* BiAl(BO3)2 in R-3, (10-14)-oriented surface, from the bulk band edges: ML-DFT-r2SCAN ionization potential 7.1 eV
* BaSrCa2Se4 in P2/m, (31-1)-oriented surface, from the bulk band edges: ML-r2SCAN+rVV10 ionization potential 4.7 eV